Predictions of a model fitted to DFT (not simulated directly)

formula	space group	case	method	formation energy of a close antisite pair [eV]
orthorhombic Na2GeO3 (sodium germanate)	No. 19	Na/Ge site exchange, charge: 0	ML-r2SCAN	3.39
monoclinic AgAuPd3	No. 12	Au/Pd site exchange, charge: 0	ML-r2SCAN	0.00